Compound & Symmetry & Case & Theory & Remark & Ionization energy [eV] \\
\hline
Ni(BrO3)2 & P-1 & (100) surface & ML-PBEsol & - & 7.2 \\
rhombohedral nickel tin oxide (NiSnO3) & R-3 & (0001) surface & ML-r2SCAN+U & - & 6.0 \\
triclinic La2YMgSiN5(01-1) surface & P-1 & - & ML-r2SCAN & - & 3.2 \\
trigonal HfGe2O6(0001) surface & P-31m & - & ML-r2SCAN & - & 7.8 \\
monoclinic SrYAlTiO6(010) surface & Pc & - & ML-r2SCAN & - & 6.2 \\
tetragonal zinc beryllium sulfide (ZnBeS2) & I-42d & (102) surface & ML-r2SCAN & - & 6.6 \\
rhombohedral cadmium scandium oxide (CdSc2O4) & R-3m & (10-11) surface & ML-r2SCAN & - & 5.9 \\
cubic thallium zirconium telluride (Tl4Zr3Te8) & P4132 & (310) surface & ML-r2SCAN+rVV10 & - & 4.9 \\
tetragonal barium lanthanum magnesium oxide (BaLa2MgO5) & P4/mbm & (101) surface & ML-r2SCAN & - & 4.5 \\
monoclinic LiRaB3S6(010) surface & Cc & - & ML-r2SCAN & - & 5.6 \\
trigonal potassium molybdenum oxide (K6Mo2O9) & P-3m1 & (01-11) surface & ML-r2SCAN & - & 4.0 \\
triclinic strontium tungsten oxide (SrWO4) & P-1 & (010) surface & ML-r2SCAN & - & 7.1 \\
monoclinic yttrium cobalt titanium oxide (Y2CoTiO6) & P21/c & (110) surface & ML-r2SCAN+U & - & 5.1 \\
monoclinic mercury cadmium sulfide (Hg2CdS3) & C2 & (310) surface & ML-r2SCAN+rVV10 & - & 6.1 \\
triclinic calcium nickel oxide (CaNi9O10) & P-1 & (2-21) surface & ML-r2SCAN+U & - & 4.6 \\
tetragonal CuAl3As2Se2(001) surface & P-4m2 & - & ML-r2SCAN & - & 5.5 \\
rhombohedral lithium dysprosium sulfide (LiDyS2) & R-3m & (01-12) surface & ML-r2SCAN+rVV10 & 4f levels left out & 5.9 \\
MgBeS2 & Pca21 & (110) surface & ML-r2SCAN+rVV10 & - & 6.7 \\
BiAl3Sb4 & Pmn21 & (101) surface & ML-r2SCAN+rVV10 & - & 4.8 \\
rhombohedral Ag3HS2(10-11) surface & R-3m & - & ML-r2SCAN & - & 5.7 \\
MgAl2Si4C6 & P-3m1 & (20-21) surface & ML-r2SCAN & - & 4.3 \\
cubic calcium bismuth arsenide (Ca3BiAs) & Pm-3m & (111) surface & ML-r2SCAN & - & 3.6 \\
ThRu2O6 & Pbcn & (010) surface & ML-r2SCAN & - & 5.2 \\
rhombohedral sodium copper fluoride (NaCuF2) & R-3m & (01-12) surface & ML-r2SCAN & - & 4.5 \\